At the ML-r2SCAN meta-GGA level, Ni2FeMoP4 [No. 25] (remark: probably metallic, and in good metals electrons carry most of the heat) shows an amorphous limit of the lattice thermal conductivity of 1.5 W/(m·K).